Crystal, Symmetry, System, Method, Energy of formation [eV]
monoclinic Gd3MnO3, C2/m, "neutral O vacancy (V_O), O-rich", ML-DFT (r2SCAN), 6.42